Machine-learning estimates, not calculations

HfO2 in Pca21, La on Hf's site next to Lu on Hf's site by estimated HSE06 (remark: shallow levels aren't counted) -> +2/+1 level, VBM-referenced 0.42 eV
wurtzite GaN, one Be atom in an interstitial position next to an extra H atom between lattice sites by estimated HSE06 -> association energy for Be_i(+2) + H_i(-1) → Be_i–H_i(+1) 2.06 eV
Si-I, single Pd atom replacing Si and B occupying one Si site on neighbouring sites by surrogate HSE06 -> energy gain upon B_Si(-1) + Pd_Si(+1) → B_Si–Pd_Si(0) 0.45 eV
zinc-blende InP, P-site C with an adjacent P vacancy [0] by surrogate HSE06 -> hopping barrier for long-range diffusion 2.31 eV
monoclinic Ga2O3, nearest-neighbor pair of an extra, interstitial cobalt atom and lithium substituting for gallium by surrogate HSE06 (remark: shallow levels aren't counted) -> transition level above valence band (+2/+1) 0.53 eV
monoclinic ZrO2, Sn atom occupying a Zr site next to an O interstitial by ML-HSE06 -> pair binding energy (Sn_Zr(-2) + O_i(-2) → Sn_Zr–O_i(-4)) -0.2 eV
tetragonal SrTiO3, interstitial N, q = +1 by estimated r2SCAN -> rate-limiting migration barrier 1.11 eV
HfZrO4 in Pc, S_O-W_Hf complex, an ordered alloy by ML-predicted HSE06 (remark: shallow levels aren't counted) -> position of the +2/+1 level above the VBM 3.19 eV
θ-Al2O3, nearest-neighbor pair of a H_i interstitial and La in place of one Al atom by surrogate HSE06 -> association energy for La_Al(0) + H_i(+1) → La_Al–H_i(+1) 0.37 eV
hexagonal La2O3 in P-3m1, complex of Ca replacing a La atom and an O interstitial by ML-estimated HSE06 -> binding energy (positive if they attract) (between neutral defects) 0.55 eV
SiC in P63mc, La(C) diffusing via V(C) in charge state +3, 4H by ML-estimated r2SCAN -> migration barrier 5.36 eV
alpha-quartz SiO2 in P3221, first-neighbour pair formed by an interstitial Cu atom and the P-on-Si substitution by ML-estimated HSE06 -> binding energy (Fermi level at the valence band's top) -2.03 eV
anatase TiO2, P at a Ti site paired with a V_O vacancy by estimated HSE06 -> binding energy for all-neutral constituents 0.8 eV
ZnTe in F-43m, P atom occupying a Te site paired with a Cr interstitial by estimated HSE06 -> neutral-state association energy 1.55 eV
periclase (MgO), La_Mg-Se_O complex by ML-estimated HSE06 -> neutral binding energy 0.06 eV